Predictions of a model fitted to DFT

Q: What does ML-r2SCAN give for Al1 Ga1 Sc2 in #225?
A: The ΔH_f is -0.5 eV atom⁻¹.

Q: What does ML-r2SCAN give for Sr6AgP2 in P-31m?
A: The ΔH_f is -0.7 eV atom⁻¹.

Q: What does ML-r2SCAN give for Fe2 Ga2 Si1 in #12?
A: The ΔH_f is -0.1 eV atom⁻¹.

Q: What does ML-r2SCAN give for Na2NiHfO4 in P2/m?
A: The ΔH_f is -2.4 eV atom⁻¹.

Task: estimate the ML-r2SCAN result for Co1 Fe2 Li3 Pt6 in #225.
Answer: ΔH_f -0.4 eV atom⁻¹

Q: What does ML-r2SCAN give for Al4 N8 W3 in #194?
A: The ΔH_f is -1.0 eV atom⁻¹.

Q: What does ML-HSE06 give for Co1 Ga1 O4 Zn1 in #160?
A: The ΔH_f is -1.6 eV atom⁻¹.

Q: What does ML-r2SCAN give for BiNb2O6 in Ama2?
A: The ΔH_f is -2.5 eV atom⁻¹.

Task: estimate the ML-r2SCAN+rVV10 result for As1 Gd4 Te3 in #140.
Answer: ΔH_f -1.6 eV atom⁻¹

Q: What does ML-optB86b-vdW give for Cr1 Dy1 F5 Ga3 O5 in #5?
A: The ΔH_f is -2.7 eV atom⁻¹.

Q: What does ML-r2SCAN give for O6 Rh1 Y3 in #206?
A: The ΔH_f is -3.1 eV atom⁻¹.

Task: estimate the ML-r2SCAN result for MgTi2N3 in C2/m.
Answer: ΔH_f -1.7 eV atom⁻¹